Estimated by a model fitted to DFT

[surrogate r2SCAN+rVV10] tetragonal tantalum dioxide (100)/hexagonal lanthanum(0001): work per unit area to separate the interface into two free surfaces = 1.77 J/m2
[surrogate r2SCAN+rVV10] L12 ThRh3(100)/hexagonal manganese bismuth (10-10): work per unit area to separate the interface into two free surfaces = 3.46 J/m2
[surrogate r2SCAN+rVV10] Pnma Ir2Si(001) on Fd-3m ZrW2(110): work per unit area to separate the interface into two free surfaces = 5.72 J/m2
[surrogate r2SCAN+rVV10] R-3m KHoS2(0001) on Cccm SrGa2Te4(110): work per unit area to separate the interface into two free surfaces = 0.47 J/m2
[surrogate r2SCAN+rVV10] C15 PrPt2(110)/rhombohedral RbPrSe2(10-14) (remark: this method failed a lab check: work of separation): work per unit area to separate the interface into two free surfaces = 1.09 J/m2
[surrogate r2SCAN+rVV10] cubic niobium-germanium(111)/rhombohedral antimony triiodide (0001) (remark: this method failed a lab check: work of separation): work per unit area to separate the interface into two free surfaces = 1.63 J/m2
[surrogate r2SCAN+rVV10] Fm-3m RbF(100) on Cmc21 K2Se3(010): work per unit area to separate the interface into two free surfaces = 0.34 J/m2
[surrogate r2SCAN+rVV10] Zr(0001) on HfGeO4(112) (scheelite structure) (remark: this method failed a lab check: a work of adhesion's change between two substrates): reversible work per unit area to separate the interface into two free surfaces = 3.46 J/m2